Machine-learning estimates, not calculations

At the ML-predicted r²SCAN+rVV10 level, FeP2(001) (Pnnm)/Sr2Sn(100) (Pnma) shows a work of separation of 1.76 J/m².
According to ML-predicted r²SCAN+rVV10, CoSi2(111) (Fm-3m)/Ni3Si(111) (Pm-3m) has a work of separation of 3.52 J/m².
At the ML-predicted r²SCAN+rVV10 level, Mo(110) (Im-3m)/ScPtSb(110) (F-43m) (remark: this method failed a lab check: work of separation) shows a work of separation of 3.61 J/m².
At the ML-predicted r²SCAN+rVV10 level, Ti2InN(0001) (P6_3/mmc)/CsCl(100) (Pm-3m) (remark: this method failed a lab check: work of separation) shows a work of separation of 0.87 J/m².
At the ML-predicted r²SCAN+rVV10 level, Y2C3(110) (I-43d)/Pb2O3(10-1) (P2_1/c) (remark: this method failed a lab check: work of separation) shows a work of separation of 4.53 J/m².
At the ML-predicted r²SCAN+rVV10 level, CrSb(0001) (P6_3/mmc)/HfMo2(100) (Fd-3m) shows a work of separation of 3.44 J/m².
At the ML-predicted r²SCAN+rVV10 level, the Ti-terminated orthorhombic perovskite-type CaTiO3(010)/Ce(001) interface (remark: this method failed a lab check: a work of adhesion's change between two substrates) shows a work of separation of 2.29 J/m².
According to ML-predicted r²SCAN+rVV10, PrCd(110) (Pm-3m)/Ge2ON2(110) (Cmc2_1) (remark: this method failed a lab check: work of separation) has a work of separation of 2.55 J/m².
According to ML-predicted r²SCAN+rVV10, HfSiS(001) (P4/nmm)/CrO2(100) (P4_2/mnm) has a work of separation of 0.62 J/m².
According to ML-predicted r²SCAN+rVV10, Ti2AlN(0001) (P6_3/mmc)/CuInTe2(110) (I-42d) (remark: this method failed a lab check: work of separation) has a work of separation of 2.62 J/m².
At the ML-predicted r²SCAN+rVV10 level, NdZn(110) (Pm-3m)/Ba2HfS4(110) (I4/mmm) (remark: this method failed a lab check: work of separation) shows a work of separation of 1.23 J/m².
At the ML-predicted r²SCAN+rVV10 level, Pm-3n Nb3Pt(100) on Fm-3m CaO(100) (remark: this method failed a lab check: work of separation) shows a work of separation of 1.62 J/m².
At the ML-predicted r²SCAN+rVV10 level, PdSi(101) (Pnma)/ScS(100) (Fm-3m) shows a work of separation of 1.46 J/m².
At the ML-predicted r²SCAN+rVV10 level, Ta2GaC(0001) (P6_3/mmc)/HfTe5(010) (Cmcm) shows a work of separation of 1.93 J/m².
At the ML-predicted r²SCAN+rVV10 level, CoSn2(110) (I4/mcm)/TaN(10-10) (P-62m) shows a work of separation of 2.4 J/m².
At the ML-predicted r²SCAN+rVV10 level, YSi(001) (Cmcm)/Sr3As4(010) (Fdd2) (remark: this method failed a lab check: work of separation) shows a work of separation of 1.03 J/m².
At the ML-predicted r²SCAN+rVV10 level, I4/mmm MoSi2(110) on Pm-3m ZrRu(100) shows a work of separation of 4.64 J/m².
At the ML-predicted r²SCAN+rVV10 level, P4/mmm NbRu(101) on I4/mmm KrF2(112) (remark: this method failed a lab check: work of separation) shows a work of separation of 6 J/m².
At the ML-predicted r²SCAN+rVV10 level, TiSi2(010) (Fddd)/Ag2BaGeS4(110) (I-42m) (remark: this method failed a lab check: work of separation) shows a work of separation of 1.33 J/m².
According to ML-predicted r²SCAN+rVV10, the CuAl2-type Ta2Si(101)/Fe(110) interface (remark: this method has passed no lab check, and failed one on pairs that react) has a work of separation of 4.56 J/m².
According to ML-predicted r²SCAN+rVV10, Pd5B2(201) (C2/c)/Ni3Ge(111) (Pm-3m) has a work of separation of 3.48 J/m².
According to ML-predicted r²SCAN+rVV10, Pnma YScO3(100) on Cmc21 ZrGeTe4(010) has a work of separation of 0.39 J/m².
According to ML-predicted r²SCAN+rVV10, ScNi2(111) (Fd-3m)/AlInAs2(100) (P-4m2) [zincblende (110)] (remark: this method failed a lab check: work of separation) has a work of separation of 2.3 J/m².
At the ML-predicted r²SCAN+rVV10 level, P4/mmm Sr2Nb5O9(001) on Pm-3m ScPd3(100) shows a work of separation of 2.19 J/m².